Machine-learning estimates (not first-principles results).

When an Ag self-interstitial in Ag₃K₃P₂ in R3̄m is calculated with ML-DFT-HSE06 (remark: further charges may be stable), the charge-state transition level (+1/0) referenced to the VBM is 1.65 eV. We ran ML-DFT-HSE06 on F on O's site in Gd2YTa2NbO12 in P21/c (remark: further charges may be stable) and found that its charge-state transition level (+1/0) referenced to the VBM is 4.20 eV. We ran ML-DD-RSH-CAM on a Cl vacancy in V₃Sr₆BClO₁₃F₃ in P2₁ (remark: further charges may be stable) and found that its charge-state transition level (+1/0) referenced to the VBM is 4.93 eV. We ran ML-DFT-HSE06 on interstitial Se in Cd3Y2Se6 in R3 (remark: further charges may be stable) and found that its charge-state transition level (+1/0) referenced to the VBM is 0.44 eV. We ran ML-DD-RSH-CAM on a Nb vacancy in trirutile-type MoNbLiO₆ (remark: further charges may be stable) and found that its charge-state transition level (+1/0) referenced to the VBM is 1.82 eV. When Zr replacing Sc in ScPSe₃S in P1̄ is calculated with ML-DFT-HSE06 (remark: further charges may be stable), the charge-state transition level (+1/0) referenced to the VBM is 1.56 eV. We ran ML-DFT-HSE06 on Si replacing Ga in ordered Ga₀.₂Al₀.₈As in Imm2 (remark: further charges may be stable) and found that its charge-state transition level (+1/0) referenced to the VBM is 2.00 eV. When Br on Se's site in AgScP2Se6 in P-31c is calculated with ML-DFT-HSE06 (remark: further charges may be stable), the charge-state transition level (+1/0) referenced to the VBM is 1.03 eV. When interstitial H in SrTeSe2 in Pm is calculated with ML-DFT-HSE06 (remark: further charges may be stable), the charge-state transition level (+1/0) referenced to the VBM is 0.95 eV. We ran ML-r2SCAN+rVV10 with HSE06 band edges on Ce replacing Ga in ordered CuGaTe₁.₅Se₀.₅ in C2 (remark: further charges may be stable) and found that its charge-state transition level (+1/0) referenced to the VBM is 0.26 eV. When O vacancy in Ag2AlInO4 in P-3m1 is calculated with ML-DFT-HSE06 (remark: further charges may be stable), the charge-state transition level (+1/0) referenced to the VBM is 1.09 eV. When Ti replacing Al in Al₂O₃ in R3̄c is calculated with ML-r2SCAN with HSE06 band edges (remark: further charges may be stable), the charge-state transition level (+1/0) referenced to the VBM is 4.35 eV. When Li replacing Mg in ordered Mg₀.₂₅Cd₀.₂₅Zn₀.₅Se in I4̄2m is calculated with ML-DFT-HSE06 (remark: further charges may be stable), the charge-state transition level (+1/0) referenced to the VBM is 0.13 eV. We ran ML-DFT-HSE06 on Mg replacing Cu in CuDy₃GeSe₇ in P6₃ (remark: further charges may be stable; 4f levels left out) and found that its charge-state transition level (+1/0) referenced to the VBM is 2.07 eV. When a W vacancy in WLaN₃ in P2₁/m is calculated with ML-DFT-HSE06 (remark: further charges may be stable), the charge-state transition level (+1/0) referenced to the VBM is 1.72 eV. When vanadium replacing Sn in LiNbO3-type SnMgO₃ is calculated with ML-DFT-HSE06 (remark: further charges may be stable), the charge-state transition level (+1/0) referenced to the VBM is 2.38 eV. We ran ML-DFT-HSE06 on F replacing O in Y₂SrO₄ in Cmcm (remark: further charges may be stable) and found that its charge-state transition level (+1/0) referenced to the VBM is 4.72 eV. We ran ML-r2SCAN+rVV10 with HSE06 band edges on a Ga self-interstitial in ordered In₀.₂₅Ga₀.₇₅P in P4̄3m (remark: further charges may be stable) and found that its charge-state transition level (+1/0) referenced to the VBM is 2.05 eV. When Mo on V's site in LaV2O6(IO3) in Pbcm is calculated with ML-DD-RSH-CAM (remark: further charges may be stable), the charge-state transition level (+1/0) referenced to the VBM is 3.20 eV. When an O self-interstitial in AlAgO₂ in R3̄m is calculated with ML-DFT-HSE06 (remark: further charges may be stable), the charge-state transition level (+1/0) referenced to the VBM is 0.51 eV. We ran ML-DFT-HSE06 on In vacancy in AgZn2InTe4 in I-42m (remark: further charges may be stable) and found that its charge-state transition level (+1/0) referenced to the VBM is 0.27 eV. We ran ML-r2SCAN with HSE06 band edges on Fe replacing Hf in ordered HfCd₀.₂₅Hg₀.₇₅Ag₂Se₄ in I4̄ (remark: further charges may be stable) and found that its charge-state transition level (+1/0) referenced to the VBM is 0.22 eV. We ran ML-DFT-HSE06 on H at an interstitial site in MgSe in P6₃mc (remark: further charges may be stable) and found that its charge-state transition level (+1/0) referenced to the VBM is 2.07 eV. We ran ML-r2SCAN+rVV10 with HSE06 band edges on Ba on the Ti site in TiBa₄As₄ in P4₂/nmc (remark: further charges may be stable) and found that its charge-state transition level (+1/0) referenced to the VBM is 0.30 eV.